However they are worded, all statements below give machine-learned estimates of the named method's results, not calculations or measurements. Some random noise has been added.

As for an interstitial Ti atom in the interfacial region of La5Si3 (relaxed from COD 1531377)/Si(001) (remark: an idealized interface), the dopant segregation energy with ML-estimated r2SCAN comes out at -1.2 eV.
The table lists the ML-estimated r2SCAN bulk-to-interface transfer energy (dopant energy at the best interface site minus that in the semiconductor) for Ni at an interstitial site at the interface between Ba and Si(001) (remark: an idealized interface) as about -0.7 eV.
Our ML-estimated r2SCAN estimate of the best-site segregation energy (interface minus semiconductor interior) for B on a host lattice site at the buried interface of Ti (hcp)-covered Si(110) (remark: an idealized interface) is -1.1 eV.
Using ML-estimated r2SCAN, we find that the segregation energy (negative when the best interface site is more stable than a site inside the semiconductor) for an interstitial Na atom located at the Si(111)/ScSi (CrB type) boundary (remark: an idealized interface) is -0.42 eV.
For the Mn interstitial at the junction of Zr and Ge(111) (remark: an idealized interface), the ML-estimated r2SCAN interfacial dopant segregation energy is about -2.75 eV.
ML-estimated r2SCAN predicts the dopant segregation energy (best interface site relative to the semiconductor interior, negative if the interface is preferred) for an extra Cl atom between lattice sites located at the Ge(110)/FeGe boundary (remark: an idealized interface) to be -3.28 eV.
At the ML-estimated r2SCAN level, the segregation energy (best interface site versus semiconductor bulk, negative values favour pile-up) for Zn substituting for Si at the plane of contact between Sc2Pt (relaxed from COD 2106085) and Si(110) (remark: an idealized interface) is -2.0 eV.
In the case of one vanadium atom in an interstitial position at the buried interface of Zr2Si-covered SiGe(110) (remark: an idealized interface), the energy of segregation (dopant at the optimal interface site minus dopant in the semiconductor) from ML-estimated r2SCAN is -2.3 eV.
The ML-estimated r2SCAN data give the minimum segregation energy (interface minus semiconductor interior, at the most favourable site) for an interstitial Al atom at the buried interface of Pb-covered Si(110) (remark: an idealized interface) as -2.2 eV.
Estimated dopant segregation energy (best interface site relative to the semiconductor interior, negative if the interface is preferred) for As at a site normally held by Ge at the Ge(111) face beneath a layer of Ru2Si (remark: an idealized interface) (ML-estimated r2SCAN): about -1.1 eV.
[ML-estimated r2SCAN] The solute segregation energy (energy with the dopant at its preferred interface site less that with it in the semiconductor) for the RhGa (relaxed from COD 1540930)/Si(001) interface with the Ta interstitial (remark: an idealized interface) is about -2.0 eV.
Applied to a single Bi atom replacing Si at the interface that Si(001) forms with TiPt3 (relaxed from COD 1539263) (remark: an idealized interface), ML-estimated r2SCAN gives the best-site segregation energy (interface minus semiconductor interior) as -0.57 eV.
If ML-estimated r2SCAN is used for the Sc_i defect at the interface of Si(001) with an overlayer of PdGa (remark: an idealized interface), the resulting segregation energy (negative when the best interface site is more stable than a site inside the semiconductor) is -2.76 eV.
Within ML-estimated r2SCAN, the segregation energy per dopant atom for one S atom in an interstitial position at the junction of Yb3Ge5 and SiGe(001) (remark: an idealized interface) comes to -5.53 eV.
Within the ML-estimated r2SCAN approximation, the interfacial segregation energy for the Sb/Si(110) interface with an interstitial Zn atom (remark: an idealized interface) takes the value about -2.3 eV.
